Estimates for ideal, clean interfaces

Crystal & Method & Remark & Work of separation W_sep [J/m2] \\
\hline
Pm-3m TbHg(110) on Fddd RuAl2(101) & ML-r²SCAN+rVV10 & this method failed a lab check: work of separation & 2.47 \\
tetragonal Hf₂Ge(101)/cubic NaBr(100) interface & ML-r²SCAN+rVV10 & this method failed a lab check: work of separation & 0.57 \\